Values estimated by a neural network for possibly hypothetical materials

amorphous 27.5Na2O–25.2Nb2O5–47.3HfO2 (mol%) / ML-r2SCAN+rVV10 (remark: a learned potential made the glass) / Young's modulus: 74 GPa
WNi4P16 [C2/c], (101) surface / ML-r2SCAN / work function: 5.2 eV
triclinic La5Al3Po3O18 [P-1] / ML-r2SCAN / formation energy: -2.8 eV per atom
film of Nb(110) on CdF2(110) / ML-r2SCAN+rVV10 (remark: this method failed a lab check) / work of separation: 2.2 J/m²
orthorhombic La3WO6Br3 [Pmmm] / ML-r2SCAN+rVV10 / shear modulus: 41 GPa
monoclinic Y26V3Ag3N36 [P2_1] / ML-r2SCAN / static dielectric constant: 28
tetragonal AgGaS2 [I-42d], S self-interstitial / ML-DD-RSH-CAM (remark: further charges may be stable) / transition level above valence band (+1/0): 0.7 eV
orthorhombic EuV2O6(BrO3) [Pbcm], vanadium on the Eu site / ML-DD-RSH-CAM (remark: further charges may be stable) / transition level above valence band (+1/0): 1.9 eV
monoclinic Au(NO2)(NO3)4 [P2_1/c], (102) surface plane / ML-r2SCAN / ionization potential: 8.3 eV
monoclinic CaInF5 [C2/c], La-on-Ca substitution / ML-r2SCAN with HSE06 band edges (remark: further charges may be stable) / transition level above valence band (+1/0): 5.9 eV
MoTc2Ge [Fm-3m], (110) surface / ML-RPBE / adsorption energy of OH by RPBE: -0.5 eV
tetragonal BiGaO2S [P4mm], (001) surface plane, from the bulk band edges / ML-r2SCAN / ionization potential: 5.8 eV